Estimates for ideal, clean interfaces

According to ML-r²SCAN+rVV10, hexagonal Pd2Si (0001) deposited on trigonal Ho2O2Se (0001) (remark: this method failed a lab check: work of separation) has a work of interfacial separation of 1.5 J/m^2.

According to ML-r²SCAN+rVV10, anti-ThCr2Si2-type Gd2BiO2 (001) deposited on monoclinic ZrTe3 (001) has a work of interfacial separation of 2.13 J/m^2.

At the ML-r²SCAN+rVV10 level, P63/mmc Mg(0001) on P4/mmm CoPt(001) shows a work of interfacial separation of 3.42 J/m^2.

At the ML-r²SCAN+rVV10 level, cubic MgAg (100) deposited on orthorhombic LaRh (111) shows a work of interfacial separation of 1.85 J/m^2.

According to ML-r²SCAN+rVV10, tetragonal CuAl2 (101) deposited on fluorite-type HgF2 (100) (remark: this method failed a lab check: work of separation) has a work of interfacial separation of 3.37 J/m^2.

According to ML-r²SCAN+rVV10, Tl (0001) bonded to BaO-terminated BaTiO3 (001) (remark: this method failed a lab check: a work of adhesion's change between two substrates) has a work of separation (WoS) of 0.42 J/m^2.

According to ML-r²SCAN+rVV10, P21/c Ba2Bi2O5(100) on Fm-3m KCl(110) has a work of interfacial separation of 0.46 J/m^2.

At the ML-r²SCAN+rVV10 level, α-Ti3SiC2 (0001) deposited on CdSb-type ZnAs (001) (remark: this method failed a lab check: work of separation) shows a work of interfacial separation of 3 J/m^2.

At the ML-r²SCAN+rVV10 level, cubic KCl (100) deposited on cubic Xe (110) shows a work of interfacial separation of 0.1 J/m^2.

According to ML-r²SCAN+rVV10, hexagonal LaGa2 (10-12) deposited on cubic YPt3 (100) has a work of interfacial separation of 3.62 J/m^2.

At the ML-r²SCAN+rVV10 level, L12 NbIr3 (100) deposited on cubic ZnS (100) (remark: this method failed a lab check: work of separation) shows a work of interfacial separation of 2.88 J/m^2.

According to ML-r²SCAN+rVV10, cubic ScSe (100) deposited on orthorhombic Sc2S3 (001) (remark: this method failed a lab check: work of separation) has a work of interfacial separation of 0.77 J/m^2.

At the ML-r²SCAN+rVV10 level, cubic SrPd2 (111) deposited on hexagonal Ta3AlC2 (0001) shows a work of interfacial separation of 2.73 J/m^2.

According to ML-r²SCAN+rVV10, cubic Fe (100) deposited on rhombohedral ScBO3 (10-11) (remark: this method failed a lab check: work of separation) has a work of interfacial separation of 0.67 J/m^2.

At the ML-r²SCAN+rVV10 level, cubic TiIr3 (100) deposited on cubic La (100) shows a work of interfacial separation of 4.18 J/m^2.

At the ML-r²SCAN+rVV10 level, fcc Au (100) deposited on hexagonal Ru (0001) shows a work of interfacial separation of 3.29 J/m^2.

According to ML-r²SCAN+rVV10, hexagonal Ti2GaC (0001) deposited on orthorhombic CaCl2 (100) (remark: this method failed a lab check: work of separation) has a work of interfacial separation of 1.13 J/m^2.

According to ML-r²SCAN+rVV10, I4/mmm Sr2TiO4(001) on P-43m Cu3TaS4(100) has a work of interfacial separation of 1.03 J/m^2.

According to ML-r²SCAN+rVV10, 413 MAX phase AlTi4N3 (0001) deposited on CsCl-type TmTl (100) has a work of interfacial separation of 3.32 J/m^2.

According to ML-r²SCAN+rVV10, Im-3m Cr(110) on R-3m Sb2Te3(0001) (remark: this method failed a lab check: work of separation) has a work of interfacial separation of 1.52 J/m^2.

At the ML-r²SCAN+rVV10 level, P6/mmm YCo5(10-10) on Fm-3m LiCl(100) (remark: this method failed a lab check: work of separation) shows a work of interfacial separation of 0.55 J/m^2.

At the ML-r²SCAN+rVV10 level, cubic YSe (100) deposited on monoclinic CuAl (001) shows a work of interfacial separation of 1.71 J/m^2.

At the ML-r²SCAN+rVV10 level, I4/mmm Pt2Si(101) on I4/mmm Ba2ZrO4(001) (remark: this method failed a lab check: work of separation) shows a work of interfacial separation of 0.94 J/m^2.

According to ML-r²SCAN+rVV10, fluorite-type NiSi2 (110) deposited on cubic CsAu (110) (remark: this method failed a lab check: work of separation) has a work of interfacial separation of 0.94 J/m^2.